Neural-network predictions for real and hypothetical materials

ML-r2SCAN+rVV10 with HSE06 band edges predicts that a Ga(010) coating on HfSiO4(100) has a Schottky barrier Φn of 2.50 eV.

ML-r2SCAN+rVV10 with HSE06 band edges gives a K(110) coating on Na2O(111) a Schottky barrier Φn of 1.03 eV.

ML-r2SCAN+rVV10 with HSE06 band edges predicts that a TiAl(101) coating on YTaO4(010) has a Schottky barrier Φn of 0.96 eV.

ML-r2SCAN+rVV10 with HSE06 band edges predicts that a Ni(001) coating on Li2O(110) has a Schottky barrier Φn of 3.47 eV.

ML-r2SCAN+rVV10 with HSE06 band edges gives Pt(111) on KMgF3(110) (cubic perovskite structure) a Schottky barrier Φn of 4.47 eV.

ML-r2SCAN+rVV10 with HSE06 band edges predicts that a Hf(0001) coating on CaZrO3(001) has a Schottky barrier Φn of 0.86 eV.

ML-r2SCAN+rVV10 with HSE06 band edges predicts that a Cu3Au(111) coating on Li-ended LiAlO2(101) has a Schottky barrier Φn of 3.03 eV.

ML-r2SCAN+rVV10 with HSE06 band edges predicts that a Cu3Au(111) coating on KCl(001) has a Schottky barrier Φn of 3.10 eV.